Calculated results with some random noise added

| Crystal | Case | Theory | Remark | Pair binding energy for a Fermi level at mid-gap [eV] |
|---|---|---|---|---|
| monoclinic HfO2 | La on Hf's site next to S on O's site | approximate HSE06 | a level of La_Hf–S_O may be missing | 0.8 |